crystal, space group, method, predicted energy band gap [eV]
Fe12Pd4N3, Pmm2, ML-r2SCAN meta-GGA, 0.00
C26H36B4O6, P-1, ML-r²SCAN+rVV10, 3.59